Surrogate-model predictions

- antiperovskite Ti3InN(100)/cubic CsPbCl3(100) interface: ML-r2SCAN+rVV10 (remark: this method failed a lab check: work of separation) work of separation 0.96 J m⁻²